# Predictions of a model fitted to DFT for possibly hypothetical materials (not calculations)

With ML-r2SCAN, we obtain for Ca₂MgAu₂Al₃ (Cm, #8) a C33 of 99 GPa.

With ML-r²SCAN+rVV10, we obtain for SrLa₂As₃ (P-3m1, #164) an unscreened plasma energy of the conduction electrons of 2.6 eV.